Sn<sub>2</sub>Zn<sub>2</sub>Sb<sub>3</sub>N [#5] by ML-r2SCAN+rVV10 -> bulk modulus 59 GPa